Estimates, from a fitted model

Columns: ML-estimated band gap [eV]; ML-estimated incompressibility [GPa]; ML-estimated thermal conductivity κ [W/(m K)]; ML-estimated Debye temperature [K]
BaCo2O4 (space group Fd-3m) 1.28 112 3.88 341
Na₃Tb₂Yb₃S₉ 2.55 52 1.69 264
TlEr₂Ag₃Se₅ 1.49 52 0.488 188
Al0.2In1.8Se3 1.87 33.0 0.97 187
Ge₀.₇₅Si₀.₂₅O₂ 5.74 55 7.3 429
K₂NaFeCl₆ 2.20 22.2 1.34 228
K2Cd3Ge2Se8 2.23 22.2 0.69 170
GeTa2S6 1.07 44.8 2.62 249